| Compound | Functional | Remark | Formation energy per atom [eV atom⁻¹] |
|---|---|---|---|
| glassy Te₆₇Ga₁₅Ge₁₀S₈ | ML-r²SCAN+rVV10 | a learned potential made the glass | -0.11 |